Values estimated by a neural network for materials that may not exist.

Compound; Space group; Case; Theory; Result
Ca1 Ir1 Rh1 Si2; I-4m2; -; ML-r2SCAN meta-GGA; dielectric loss factor ε″ at 633 nm wavelength 16.9
C2 Ca1 O6 Sr1; P2_1/m; -; ML-r2SCAN meta-GGA; optical anisotropy Δn 0.156
Ag9 Pd3 Sr1; P3m1; -; ML-r2SCAN meta-GGA; C_abs/V of a small sphere in water (700–1350 nm) 4.45 μm²/μm³
Ba1 Mg2 S2 Se1; Cmc2_1; (310) slab, from the bulk band edges; ML-HSE06 hybrid DFT; CBM depth below vacuum 2.19 eV